Estimates, from a fitted model

The room-temperature ML-estimated Debye θ for AlBi₃Rh is approximately 117 K.

The room-temperature ML-estimated elastic modulus E for Er₅SnSb₅ is approximately 90 GPa.

The room-temperature ML-estimated thermal expansion coefficient α for LuCr(FeO3)2 (P63cm) is approximately 7.8 10⁻⁶/K.

The room-temperature ML-estimated bandgap for LaCoB₅S₁₀ is approximately 2.7 eV.

The room-temperature ML-estimated highest phonon frequency for NaSi₂RhO₆ is approximately 931 cm⁻¹.

The room-temperature ML-estimated volume per atom for Tm0.1Ti0.9Rh (Pmma) is approximately 14.82 Å^3.

The room-temperature ML-estimated bandgap for As2Mo7Na6O28 is approximately 3.8 eV.

The room-temperature ML-estimated bandgap for KTbSe₂ is approximately 3.2 eV.

The room-temperature ML-estimated heat of formation for Rb2Ag13SbSe10 is approximately -0.23 eV/atom.

The room-temperature ML-estimated bandgap for VIS is approximately 1.3 eV.

The room-temperature ML-estimated lattice part of the thermal conductivity for FeRuP₀.₉₇Bi₀.₀₃ is approximately 1.76 W/m·K.

The room-temperature ML-estimated volume modulus for Hf₅Mn₆ is approximately 162 gigapascals.

The room-temperature ML-estimated volume per atom for PrCaSrBiO₆ is approximately 15.04 Å^3.

The room-temperature ML-estimated elastic constant C44 for Hf(CrO₄)₂ is approximately 50 GPa.

The room-temperature ML-estimated bandgap for Na₂Mg₃Si₂S₈ is approximately 3.8 eV.

The room-temperature ML-estimated heat of formation for Tb₂S₂O₇ (P4₂/ncm, tetragonal) is approximately -2.7 eV/atom.